Surrogate-model predictions

bixbyite Y2O3, As_O substitution next to a Co_i interstitial by ML-estimated HSE06 => neutral complex dissociation energy 2.35 eV
hexagonal La2O3, vacancy of La next to interstitial C by surrogate HSE06 => reaction energy gain for v_La(-3) + C_i(+2) → v_La–C_i(-1) 3.08 eV
litharge-type SnO, Al on Sn's site next to Ta on Sn's site by ML-estimated HSE06 => binding energy for all-neutral constituents 0.59 eV
diamond cubic Si [Fd-3m], nearest-neighbor pair of a Fe_i interstitial and rhenium substituting for silicon by ML-HSE06 => association energy for Re_Si(+2) + Fe_i(+1) → Re_Si–Fe_i(+3) -0.16 eV
m-HfO2, Fe interstitial with Y occupying one Hf site as its nearest neighbour by surrogate HSE06 => binding energy associated with Y_Hf(-1) + Fe_i(-1) → Y_Hf–Fe_i(-2) 0.05 eV
zinc-blende SiGe [F-43m], Be substituting for Si immediately neighbouring one Fe atom in an interstitial position, an ordered alloy by ML-HSE06 => binding energy (positive if they attract) (Be_Si(-2) + Fe_i(+1) → Be_Si–Fe_i(-1)) 0.93 eV
wurtzite AlN, Sc_Al substitutional defect immediately neighbouring Mg occupying one Al site by surrogate HSE06 => energy lowering upon pairing, Mg_Al(-1) + Sc_Al(0) → Mg_Al–Sc_Al(-1) 0 eV
monoclinic ZrO2, single O vacancy immediately neighbouring a single Fe interstitial by surrogate HSE06 => binding energy (attraction positive) for v_O(-1) + Fe_i(-1) → v_O–Fe_i(-2) 1.16 eV
α-quartz SiO2 [P3221], nearest-neighbor pair of a K_i interstitial and Ga on the O site by ML-predicted HSE06 => fixed-charge binding energy for Ga_O(+1) + K_i(+1) → Ga_O–K_i(+2) -0.26 eV
hexagonal GaN, Cd substituting for Ga paired with P replacing a Ga atom by ML-predicted HSE06 => charge-conserving binding energy for Cd_Ga(-1) + P_Ga(+2) → Cd_Ga–P_Ga(+1) 1.18 eV
zinc-blende ZnTe, nearest-neighbor pair of interstitial O and an extra, interstitial N atom by surrogate HSE06 => complex binding energy for total charge +1 0.7 eV
tetragonal SrTiO3 [I4/mcm], single P atom replacing O paired with one Fe atom in place of a host Ti atom at nearest-neighbour distance by ML-HSE06 => complex binding energy for total charge -2 0.17 eV
Hf0.5Zr0.5O2 in hafnia's polar orthorhombic form, with Hf and Zr in alternate (001) planes, vacant oxygen site beside arsenic at an oxygen site by ML-predicted HSE06 => charge-neutral pair binding energy 2.53 eV
bulk 2H-WS2, Mg on W's site next to Re on W's site by ML-predicted HSE06 => charge-conserving binding energy for Mg_W(-1) + Re_W(+1) → Mg_W–Re_W(0) 0.77 eV
ZB GaAs, Cu substituting for Ga next to Re substituting for Ga by estimated HSE06 => binding energy (positive if they attract) (between neutral defects) 1.32 eV
4H-SiC, Al_C-Ge_Si pair by ML-estimated HSE06 => binding energy, neutral complex from neutral partners 0.14 eV